Compound	Space group	Theory	E_coh per atom [eV per atom]
AgPd2InF8	P-1, #2	ML-r2SCAN+rVV10	3.60
AlMo3N5	P-1, #2	ML-DFT (r2SCAN)	5.66
KSr9Sb4Au	P1, #1	ML-DFT (r2SCAN)	2.98
OsTcCN3	P21	ML-DFT (r2SCAN)	6.09